Surrogate-model predictions for known or invented materials.

At the ML-r2SCAN meta-GGA level, a crystalline W3PtN4 electrode on a-ZrO2 (remark: a learned potential made the glass; this method failed a lab check) shows an effective work function of 4.4 eV.

According to ML-r2SCAN meta-GGA, SiW2 [P-62m] has a plasma frequency of 3.9 eV.

At the ML-r2SCAN with HSE06 band edges level, fluorine substituting for tellurium (F_Te) in BaO9Te4 [C2/c] (remark: further charges may be stable) shows a transition level above valence band (+1/0) of 1.3 eV.

According to an ML model of a dielectric-dependent hybrid+SOC, the KTaO3–NaxAg1−xTaO3 (x = 0.5) heterointerface, coherently strained to (001)-oriented PrScO3 (remark: this method failed a lab check) has an electron barrier from the first layer into the second of 0.2 eV.

According to ML-r2SCAN meta-GGA, a neutral vacancy on the carbon sublattice (V_C) in CSn5 [R-3m] (in the carbon-rich limit) has a formation energy of 1.0 eV.

According to ML-r2SCAN meta-GGA, GaNi2Pu(012) [Pmma] has a surface energy of 1.4 J/m2.

According to ML-HSE06 hybrid DFT, nitrogen substituting for sulfur (N_S) in TiS3 (titanium trisulfide) [P2_1/m] (remark: further charges may be stable) has a transition level above valence band (0/-1) of 0.5 eV.

At the ML-r2SCAN+rVV10 level, (N2)(N2O4) [P42/mnm] shows a mean electron effective mass of 4 m_e.

According to ML-DFT (PBEsol), Ba3O5Ru [Cm] has a phonon-limited resistivity at 300 K of 131 μΩ cm.

At the ML-r2SCAN meta-GGA level, CNPdOAt5 [Pnma] shows an electronic permittivity by r2SCAN of 7.1.

At the ML-r2SCAN meta-GGA level, a solid solution of phosphorus in copper at a temperature of 900 K shows a free energy of segregation to grain boundaries of -0.8 eV.

At the ML-r2SCAN+rVV10 with HSE06 band edges level, the interface between Ni(111) and Ta3N5(110) shows an electron barrier of 0.5 eV.

According to ML-HSE06+SOC, In0.8125Ga0.1875P/Al0.3125Ga0.6875As0.5625Sb0.4375 on InAs(110) (remark: this method failed a lab check) has an electron barrier from the first layer into the second of 0.3 eV.

According to ML-HSEsol, GeK2O4Zn [P2_1] has an estimated band gap of 4.8 eV.

At the ML-HSE06+SOC level, Zn0.625Mg0.375S0.6875Te0.3125/Zn0.5Cd0.5S on GaAs(001) (remark: this method failed a lab check) shows a hole barrier from the first layer into the second of 0.9 eV.

According to ML-r2SCAN+U, a neutral vacancy on the copper sublattice (V_Cu) in Cu4FeO16Ti7 [P-1] (in the copper-rich limit) has a formation energy of -0.4 eV.

According to ML-r2SCAN+rVV10, Al2S4Sr2Te [P-3m1] has a mean lattice thermal conductivity with one isotope of each element at 300 K by the Boltzmann equation in r2SCAN of 4 W/(m K).

At the ML-HSE06 hybrid DFT level, F4NiZn [Cmmm] shows an electronic permittivity of 2.4.

At the ML-r2SCAN+rVV10 level, a (010) slab of Mg2P2O7 (magnesium pyrophosphate) [P2_1/c] shows an ionization energy of 7.2 eV.

At the ML-r2SCAN with hybrid band edges level, the a-Sr0.6Be0.4O/GaSb heterojunction (remark: a learned potential made the glass; this method failed a lab check) shows an electron barrier of 2.0 eV.

According to ML-r2SCAN meta-GGA, a film of Ta2Si on BP(001) has an interface energy of 1.8 J/m².

According to ML-r2SCAN meta-GGA, amorphous Ge37S37Sn26 (remark: a learned potential made the glass) has a static dielectric constant of 30.

According to ML-r2SCAN with hybrid band edges, the a-Hf0.8Sc0.2O1.9/Si heterojunction (remark: a learned potential made the glass; this method failed a lab check) has an electron barrier of 1.5 eV.

At the ML-r2SCAN+U level, Fe3Ge2O16Ta3 [Cc] shows a mean electron effective mass of 15 m_e.

According to ML-r2SCAN meta-GGA, a crystalline Ir3Ru electrode on a-HfO2, interfacial oxygen 7 nm⁻² (remark: a learned potential made the glass; this method failed a lab check) has an effective work function of 6.0 eV.

At the ML-r2SCAN meta-GGA level, AgNa5S4 [C2/m] shows a bulk modulus of 29 GPa.

According to ML-r2SCAN and r2SCAN+rVV10, Rb2P2S6 [Immm] has a static dielectric constant of 6.0.

At the ML-r2SCAN meta-GGA level, C28H24N2O2S [P-1] shows an electronic permittivity by r2SCAN of 3.1.

According to ML-r2SCAN+rVV10 with HSE06 band edges, the FeF2(110)/Li3Sb(110) heterojunction has a valence offset (film less substrate) of -1.9 eV.

According to ML-r2SCAN meta-GGA, the (010) surface of Mn7Ru6 [C2] has a surface energy of 2.3 J/m2.

According to ML-r2SCAN meta-GGA, a dilute Ba impurity in face-centered cubic ruthenium has a heat of solution from its element of 5.7 eV.

At the ML-r2SCAN+rVV10 with HSE06 band edges level, calcium substituting for cadmium (Ca_Cd) in ordered CdSe0.5S0.5 [P3m1] (remark: further charges may be stable) shows a transition level above valence band (+1/0) of 0.0 eV.